## Nb₂S₁₀Si (P1̄, triclinic), neutral S vacancy defect (VS), S-rich
ML-r2SCAN results
E_f: 0.73 eV

## Dy₂Ga₃Ni₄Sc₇ (Fm3̄m, cubic)
ML-r2SCAN results
electrical resistivity at 300 K: 149 micro-ohm cm

## Br₄PdV₂ (C2/c, monoclinic), at 300 K
ML-r2SCAN+U results
lattice contribution to thermal conductivity in the isotopically pure limit: 2.12 W/m·K

## F₄RbSn (Cmmm, orthorhombic)
ML-r2SCAN+U results
ΔHf: -2.75 eV per atom

## CdHgNa₄Sn₂ (Pmma, orthorhombic)
ML-HSE06 results
predicted energy gap: 0.00 eV

## BiLuPt (F4̄3m, cubic), (100) surface
ML-r2SCAN+rVV10 results
surface energy: 1.36 J/m2

## BaCu₂Ni₃ (P6/mmm, hexagonal), (213̄1) surface
ML-r2SCAN results
WF: 3.26 eV

## HfK₂O₁₂W₃ (P1, triclinic)
ML-r2SCAN results
ΔHf: -2.61 eV per atom

## magnesium(0001)/polonium dioxide (111) interface
ML-r2SCAN+rVV10 with HSE06 band edges results
remark: this method failed a lab check
n-SBH: -0.44 eV

## tin monoxide (001)/scandium oxide (100) heterojunction
ML-r2SCAN+rVV10 with HSE06 band edges results
valence band offset of SnO with respect to Sc₂O₃: 3.51 eV

## C2/m In2Si2O7(010) on C2/c BiO2(11-1)
ML-r2SCAN+rVV10 with HSE06 band edges results
valence band offset of In₂Si₂O₇ with respect to BiO₂: -0.24 eV

## Al₀.₈Ge₀.₂O₁.₆/1L molybdenum diselenide interface
ML-r2SCAN with hybrid band edges results
remark: a learned potential made the glass; this method failed a lab check
electron tunneling barrier: 1.17 eV

## glassy Ge₀.₂Sb₀.₀₇Te₀.₇₃
ML-HSE06 results
remark: a learned potential made the glass
predicted band gap excluding tail states: 1.21 eV

## Fe₄K₁₄O₁₃ (P2₁/c, monoclinic)
ML-r2SCAN+U and HSE06 results
static εr: 9.1

## Sr8Ca3Cu4HgO16 (P1)
ML-r2SCAN results
remark: without LO-TO splitting
highest optical phonon frequency at Γ: 573 1/cm

## CaFeGe2O6 (Cmmm)
ML-r2SCAN, quasi-harmonic to first order results
direction-averaged linear expansion coefficient αL(300 K) computed with the r2SCAN functional: 8.4 ppm/K